Hf₂Zr₃Nb₃N₈ (No. 229) by ML-r²SCAN => K_0 288 GPa
Li3Pd16Zn29 (R32) by ML-r²SCAN => K_0 120 GPa